Surrogate-model predictions

## I-42d AgInS2(101) on Pm-3m RbCaF3(110)
ML-r²SCAN+rVV10 results
work of separation: 0.9 J/m²

## P63/mcm Hf5Ge3(0001) on C2/m TaAs2(20-1)
ML-r²SCAN+rVV10 results
work of separation: 2.8 J/m²